{"compound": "Re15H5Se8S12", "space_group": "C2/m, No. 12", "system": "temperature: 300 K", "method": "ML-r2SCAN meta-GGA", "lattice thermal conductivity κl in the absence of isotopic disorder [W/mK]": 5.1}
{"compound": "NaLuCr2O8", "space_group": "P42nm", "method": "ML-r2SCAN meta-GGA", "mh* [m_e]": 6.0}
{"compound": "silicon carbide (110) (zinc blende structure) covered by molybdenum(110)", "method": "ML-r²SCAN+rVV10 with HSE06 band edges", "n-type barrier height [eV]": 0.55}
{"compound": "MgSc2Se4", "space_group": "Imma, No. 74", "system": "(1 1 0) slab, from the bulk band edges", "method": "ML-r2SCAN meta-GGA", "ionization energy [eV]": 5.70}
{"compound": "In0.5Ga0.5P/Al0.6875Ga0.3125As0.8125Sb0.1875 on InP(001)", "method": "ML-HSE06 with spin–orbit coupling", "remark": "this method failed a lab check", "barrier height for electrons going from the first layer to the second layer [eV]": 0.32}
{"compound": "Bi-II", "system": "Si as a dilute alloying solute", "method": "ML-r²SCAN+rVV10", "impurity solution energy relative to its pure element [eV]": 1.05}
{"compound": "Fe5Ga2Ge", "space_group": "I4/mmm, No. 139", "system": "(1 1 0) slab", "method": "ML-r2SCAN meta-GGA", "vacuum work function [eV]": 4.47}
{"compound": "Cu2SnTe3", "space_group": "P21/m, No. 11", "method": "ML-r²SCAN+rVV10", "predicted Eg [eV]": 0.00}
{"compound": "AgMnTe2", "space_group": "I-42d, No. 122", "system": "(1 0 3) slab", "method": "ML-r2SCAN meta-GGA", "surface formation energy [J m-2]": 0.33}
{"compound": "Ce6GaS12", "space_group": "R-3", "system": "(10-11) surface", "method": "ML-r²SCAN+rVV10", "vacuum work function [eV]": 5.33}
{"compound": "TmCoSi2", "space_group": "Cmcm, No. 63", "method": "ML-r2SCAN meta-GGA", "incompressibility [GPa]": 138}
{"compound": "amorphous Fe86B6Co2Nb6", "method": "ML-r2SCAN meta-GGA", "remark": "a learned potential made the glass", "formation energy relative to the pure elements [eV/atom]": 0.12}
{"compound": "lanthanum indate–BaxPb1−xHfO3 (x = 0.5) heterointerface, (001) orientation, at the in-plane lattice constant of SrTiO3", "method": "an ML model of a dielectric-dependent hybrid with spin–orbit coupling", "remark": "this method failed a lab check", "barrier height for electrons going from the first layer to the second layer [eV]": -0.90}
{"compound": "CaRhIn2", "space_group": "Cmcm, No. 63", "method": "ML-r2SCAN meta-GGA", "electrical resistivity at 300 K [uOhm cm]": 18.7}
{"compound": "LiBTeO5", "space_group": "P21/c, No. 14", "method": "ML-r2SCAN meta-GGA", "E_form [eV/atom]": -1.76}
{"compound": "CuGeAl", "space_group": "P42/mmc, No. 131", "method": "ML-r2SCAN meta-GGA", "plasma energy [eV]": 6.67}